Source of all values: a machine-learned model estimating the named method's output, not calculations or measurements. Some random noise has been added.

Result for the chromium-niobium pair (Crᵢ–Nb(Ti)) in rutile TiO₂, ML-estimated HSE06 level, E_bind for neutral pair from neutral constituents (isolated defects minus complex): about 0.3 eV.
This section concerns an interstitial manganese atom at the boundary between silicon(111) and a film of gold (fcc) (remark: an idealized interface), whose segregation energy per dopant atom in ML-estimated r²SCAN is -1.13 eV.
Here the pair dissociation energy (energy needed to split the neutral pair into isolated neutral defects) for the nearest-neighbour configuration of a single silicon atom replacing W and an added titanium atom on top of the layer in monolayer tungsten disulfide is given by ML-estimated HSE06 as about 4.2 eV.
Going by ML-estimated r2SCAN+rVV10, the relaxed interfacial work of separation for the osmium(0001)/gallium oxide (100) (β-gallia structure) boundary decorated with 9.5e14 carbon atoms per square centimetre (remark: this method failed a lab check: a work of adhesion's change between two substrates) should be 0.82 J/m2.
System: fluorine on the Se sublattice immediately neighbouring the zirconium adatom in monolayer molybdenum diselenide (remark: all defects neutral); functional: ML-estimated HSE06; pair binding energy: 3.5 eV.
We consider magnesium substituting for aluminum next to molybdenum substituting for aluminum (Mg_Al–Mo_Al) in rhombohedral perovskite lanthanum aluminate, for which the ML-estimated HSE06 Eb for neutral pair from neutral constituents (isolated defects minus complex) is 1.05 eV.
The interface segregation energy for the Zr_i defect at an interface site in the Be5Au/silicon(100) stack (remark: an idealized interface), according to ML-estimated r²SCAN, is -1.94 eV.
ML-estimated r²SCAN | an interstitial iron atom at the buried interface of amorphous Ga0.9Al0.1O1.5-covered silicon(100) (remark: an idealized interface; a learned potential made the glass) | interfacial segregation energy (energy at the preferred interface site, taking the semiconductor interior as zero) | about 0.0 eV
